Rough figures, taken from calculations and perturbed at random

1. cuprite Cu2O, He_i^0: approximate HSE06 energy barrier for diffusion (excluding formation) (in all three dimensions) 0.12 eV
2. rhombohedral LiTaO3 (R3c, rhombohedral), interstitial vanadium diffusion, q=+2, unpaired electrons: 3: approximate DFT (r2SCAN) 3D migration barrier 2.98 eV
3. alpha-Al2O3 (R-3c), yttrium replacing an aluminum atom beside substitutional nitrogen on the oxygen sublattice: approximate HSE06 binding energy associated with N_O(+1) + Y_Al(0) → N_O–Y_Al(+1) 0.66 eV
4. baddeleyite (ZrO2), Nb occupying one Zr site as a nearest neighbour of C on the O sublattice: approximate HSE06 fixed-charge binding energy for C_O(-2) + Nb_Zr(0) → C_O–Nb_Zr(-2) 0.04 eV
5. zinc-blende InP (F-43m), interstitial H with a single Sn atom replacing In as its nearest neighbour: approximate HSE06 equilibrium binding energy at the conduction band's bottom 0.86 eV
6. monoclinic HfO2, Nb on the Hf sublattice adjacent to Si at a site normally held by Hf: approximate HSE06 binding energy (positive if they attract) (Nb_Hf(-1) + Si_Hf(-1) → Nb_Hf–Si_Hf(-2)) 0.22 eV
7. Si (Fd-3m), mobile interstitial Hf, q = 0, diamond-cubic, unpaired electrons: 2: approximate r2SCAN (remark: If the spin changes on the way, to 0 unpaired electrons, the barrier in HSE06 could be as low as 2.17 eV) energy barrier for diffusion (excluding formation) (in all three dimensions) 2.21 eV
8. wurtzite GaN, nearest-neighbour pair of one Be atom in place of a host Ga atom and an empty Ga lattice site: approximate HSE06 (remark: Be_Ga–v_Ga can rearrange into a lower defect) pair binding energy (Be_Ga(-1) + v_Ga(0) → Be_Ga–v_Ga(-1)) 0.25 eV
9. HfZrO4 (Pc), substitutional Sr on the Hf sublattice, an ordered alloy: approximate HSE06 0/-2 level relative to the VBM 1.78 eV
10. tetragonal SrTiO3 (I4/mcm), substitutional Sc on the Ti sublattice beside Mg at a Ti site: approximate HSE06 (remark: sensitive to the host's soft mode; the perfect host can distort, which the reference lacks) binding energy associated with Mg_Ti(-2) + Sc_Ti(-1) → Mg_Ti–Sc_Ti(-3) -0.38 eV
11. rhombohedral LaAlO3 (R-3c), first-neighbour pair formed by the Ca-on-La substitution and Si occupying one Al site: approximate HSE06 energy released by the reaction Ca_La(-1) + Si_Al(+1) → Ca_La–Si_Al(0) 0.36 eV
12. 4H-SiC, interstitial C next to interstitial N: approximate HSE06 (remark: N_i can rearrange into a lower defect) defect-pair binding energy for C_i(+1) + N_i(0) → C_i–N_i(+1) 4.83 eV
13. quartz-type GeO2, vacant O site adjacent to substitutional Si on the Ge site: approximate HSE06 binding energy, neutral complex from neutral partners -0.92 eV
14. ZnO, N atom at an interstitial site in charge state +1, wurtzite, unpaired electrons: 2: approximate r2SCAN energy barrier for diffusion (excluding formation) (in all three dimensions) 2.88 eV
15. h-BN (P63/mmc), nearest-neighbor pair of a H atom at an interstitial site and a H interstitial: approximate HSE06 (remark: H_i–H_i(+2) is lower with its parts further apart) E_C − ε(+2/0) 4.48 eV
16. bixbyite Sc2O3, interstitial Co carrying total charge +3: approximate r2SCAN (remark: r2SCAN's barrier changed by -0.30 eV from the smaller supercell to the larger, so it may not be converged in the cell's size; At the highest saddle the closed shell isn't the lowest electronic state; If the spin changes on the way, to 2 unpaired electrons, the barrier in r2SCAN in the smaller cell could be as low as 2.16 eV; If the spin changes on the way, to 4 unpaired electrons, the barrier in r2SCAN could be as low as 2.07 eV; If the spin changes on the way, to 4 unpaired electrons, the barrier in HSE06 could be as low as 1.94 eV) rate-limiting migration barrier (in all three dimensions) 3.12 eV
17. alpha-quartz SiO2 (P3221), Ge_Si-O_i pair: approximate HSE06 binding energy for E_F pinned at mid-gap 0.12 eV
18. zinc-blende GaP, nearest-neighbour pair of the N_P substitutional defect and Si on the Ga sublattice: approximate HSE06 equilibrium binding energy at mid-gap 0.05 eV
19. BAs, Be_B + V_B complex carrying total charge -4, zinc-blende: approximate r2SCAN (remark: The guest and the vacancy have formal charges of one sign, so they may repel, and be kept together only by the definition; In r2SCAN a form with the empty site further from the guest, or the host further rearranged, lies up to 0.3 eV below the lowest compact form; The r2SCAN search in 216 sites also met a path whose top is at only about 3.1 eV) activation energy for migration (in all three dimensions) 3.4 eV
20. bulk 2H-MoS2, Se on the S sublattice in the first coordination shell of Nb at a site normally held by Mo: approximate HSE06 binding energy (positive if they attract) (between neutral defects) 0.11 eV
21. ZnTe, As_i in charge state -1, zinc-blende: approximate r2SCAN energy barrier for diffusion (excluding formation) (in all three dimensions) 0.38 eV
22. bulk 2H-WS2, V_W-V_W pair: approximate HSE06 (remark: v_W–v_W(-2) may not be converged) complex binding energy for total charge -2 2.1 eV
23. beta-Si3N4 (P63/m), complex of Si on the N sublattice and C substituting for N at nearest-neighbour separation: approximate HSE06 (remark: the host may rearrange around C_N–Si_N(+4); C_N–Si_N(+4) may not be converged) binding energy at E_F = the valence band's top 0.87 eV
24. BeO, Pd_i [0], wurtzite: approximate r2SCAN migration barrier (within the (0 0 1) plane) 0.4 eV